Output of a DFT surrogate.

At the ML-r²SCAN level, Lu on amorphous HfO2 (remark: a learned potential made the glass; this method failed a lab check) shows a Φm,eff of 3.34 eV. According to ML-r²SCAN, a NiW gate on amorphous ZrO2 (remark: a learned potential made the glass; this method failed a lab check) has a Φm,eff of 4.20 eV. At the ML-r²SCAN level, Pt3Cr on amorphous ZrO2 (remark: a learned potential made the glass; this method failed a lab check) shows a Φm,eff of 4.81 eV. At the ML-r²SCAN level, V3Ni on amorphous ZrO2 (remark: a learned potential made the glass; this method failed a lab check) shows a Φm,eff of 4.03 eV. At the ML-r²SCAN level, Nb3Cu on amorphous Al2O3 with 7 O/nm² between them (remark: a learned potential made the glass; this method failed a lab check) shows a Φm,eff of 4.54 eV. According to ML-r²SCAN, a crystalline MoScN2 gate on amorphous Al2O3 (remark: a learned potential made the glass; this method failed a lab check) has a Φm,eff of 3.39 eV. At the ML-r²SCAN level, a CaPt gate on amorphous ZrO2, interfacial oxygen 7 nm⁻² (remark: a learned potential made the glass; this method failed a lab check) shows a Φm,eff of 4.08 eV. At the ML-r²SCAN level, a crystalline TaWN2 gate on amorphous Al2O3 (remark: a learned potential made the glass; this method failed a lab check) shows a Φm,eff of 4.83 eV. According to ML-r²SCAN, an AuTi gate on amorphous ZrO2, interfacial oxygen 2 nm⁻² (remark: a learned potential made the glass; this method failed a lab check) has a Φm,eff of 3.85 eV. At the ML-r²SCAN level, an Os3Mg gate on amorphous HfSiO4 (remark: a learned potential made the glass; this method failed a lab check) shows a Φm,eff of 3.86 eV. At the ML-r²SCAN level, a Rh gate on amorphous Al2O3 (remark: a learned potential made the glass; this method failed a lab check) shows a Φm,eff of 4.85 eV. According to ML-r²SCAN, largely disordered LuTi on amorphous HfO2 with 2 O/nm² between them (remark: a learned potential made the glass; this method failed a lab check) has a Φm,eff of 3.40 eV. At the ML-r²SCAN level, a Pd3Mg gate on amorphous HfO2 (remark: a learned potential made the glass; this method failed a lab check) shows a Φm,eff of 4.43 eV. At the ML-r²SCAN level, an AlLa gate on amorphous Al2O3 (remark: a learned potential made the glass; this method failed a lab check) shows a Φm,eff of 3.37 eV. At the ML-r²SCAN level, a Mn3Pb gate on amorphous Al2O3, interfacial oxygen 4.5 nm⁻² (remark: a learned potential made the glass; this method failed a lab check) shows a Φm,eff of 4.85 eV. At the ML-r²SCAN level, a Co3Rh gate on amorphous Al2O3, interfacial oxygen 7 nm⁻² (remark: a learned potential made the glass; this method failed a lab check) shows a Φm,eff of 5.90 eV. According to ML-r²SCAN, a crystalline Ti3TaN4 gate on amorphous HfO2, interfacial oxygen 4.5 nm⁻² (remark: a learned potential made the glass; this method failed a lab check) has a Φm,eff of 4.93 eV. At the ML-r²SCAN level, largely disordered CaZr on amorphous HfO2 (remark: a learned potential made the glass; this method failed a lab check) shows a Φm,eff of 3.32 eV. At the ML-r²SCAN level, a crystalline Zr3MgN4 gate on amorphous HfO2, interfacial oxygen 7 nm⁻² (remark: a learned potential made the glass; this method failed a lab check) shows a Φm,eff of 4.35 eV. At the ML-r²SCAN level, crystalline Y3AlC4 on amorphous HfO2 with 2 O/nm² between them (remark: a learned potential made the glass; this method failed a lab check) shows a Φm,eff of 3.42 eV. At the ML-r²SCAN level, a crystalline Mo3Ni gate on amorphous ZrO2 (remark: a learned potential made the glass; this method failed a lab check) shows a Φm,eff of 4.01 eV. According to ML-r²SCAN, a Re gate on amorphous HfO2, interfacial oxygen 4.5 nm⁻² (remark: a learned potential made the glass; this method failed a lab check) has a Φm,eff of 4.53 eV. At the ML-r²SCAN level, a TiPb gate on amorphous Al2O3 (remark: a learned potential made the glass; this method failed a lab check) shows a Φm,eff of 4.08 eV. At the ML-r²SCAN level, a crystalline MoNb gate on amorphous HfO2 (remark: a learned potential made the glass; this method failed a lab check) shows a Φm,eff of 3.89 eV. According to ML-r²SCAN, crystalline TaAlN2 on amorphous Al2O3 with 7 O/nm² between them (remark: a learned potential made the glass; this method failed a lab check) has a Φm,eff of 4.74 eV. At the ML-r²SCAN level, a largely disordered Al3Ni gate on amorphous HfSiO4, interfacial oxygen 2 nm⁻² (remark: a learned potential made the glass; this method failed a lab check) shows a Φm,eff of 3.90 eV. At the ML-r²SCAN level, a largely disordered ReTl gate on amorphous ZrO2, interfacial oxygen 7 nm⁻² (remark: a learned potential made the glass; this method failed a lab check) shows a Φm,eff of 4.80 eV. At the ML-r²SCAN level, an Al3Ru gate on amorphous HfO2 (remark: a learned potential made the glass; this method failed a lab check) shows a Φm,eff of 3.47 eV. According to ML-r²SCAN, a crystalline HfAlN2 gate on amorphous ZrO2, interfacial oxygen 7 nm⁻² (remark: a learned potential made the glass; this method failed a lab check) has a Φm,eff of 4.20 eV. According to ML-r²SCAN, a crystalline Ta3NbN4 gate on amorphous HfO2 (remark: a learned potential made the glass; this method failed a lab check) has a Φm,eff of 4.62 eV. According to ML-r²SCAN, a W3Ta gate on amorphous ZrO2 (remark: a learned potential made the glass; this method failed a lab check) has a Φm,eff of 4.00 eV. At the ML-r²SCAN level, a Ni3Be gate on amorphous HfO2 (remark: a learned potential made the glass; this method failed a lab check) shows a Φm,eff of 4.25 eV.